Values estimated by a neural network (not calculations):

Formula; Symmetry; Theory; Predicted band gap [eV]
SeF4; Fdd2; ML-HSE06; 6.58